Pt(001)/LaAlO$_3$(10$\bar{1}$4) stack
functional: ML-r2SCAN+rVV10 with HSE06 band edges
n-type Schottky barrier height: 2.37 eV

Pd(001)/ZrO2-ended BaZrO$_3$(001) stack
functional: ML-r2SCAN+rVV10 with HSE06 band edges
n-type Schottky barrier height: 2.29 eV